Estimated by a model fitted to DFT

ML-estimated r²SCAN+rVV10 gives the NiAl(110)/RhSi(001) interface (remark: this method has passed no lab check, and failed one on pairs that react) an ideal work of separation (W_sep) of 2.98 J m⁻². ML-estimated r²SCAN+rVV10 predicts that Ba3P14(010) (P2_1/c) with a Cu2CdGeS4(110) (Pmn2_1) overlayer has a separation work of 0.6 J m⁻². ML-estimated r²SCAN+rVV10 predicts that Os(10-10) (P6_3/mmc) with a Ca(110) (Fm-3m) overlayer has a separation work of 2.92 J m⁻². ML-estimated r²SCAN+rVV10 gives the RuAl(110)/Pd-ended PdCoO2(0001) interface (remark: this method has passed no lab check, and failed one on pairs that react) an ideal work of separation (W_sep) of 4.95 J m⁻². ML-estimated r²SCAN+rVV10 gives La2O3(01-11) (P-3m1) with a Rh2P(110) (Fm-3m) overlayer (remark: this method failed a lab check: work of separation) a separation work of 1.02 J m⁻². ML-estimated r²SCAN+rVV10 gives the Zn(0001)/NbSi2(0001) interface (remark: this method has passed no lab check, and failed one on pairs that react) an ideal work of separation (W_sep) of 2.17 J m⁻². ML-estimated r²SCAN+rVV10 predicts that TiB2(10-12) (P6/mmm) with a Cr3C2(001) (Pnma) overlayer has a separation work of 4.7 J m⁻². ML-estimated r²SCAN+rVV10 predicts that MgSe2(110) (Pa-3) with a CoSi2(110) (Fm-3m) overlayer (remark: this method failed a lab check: work of separation) has a separation work of 1.5 J m⁻².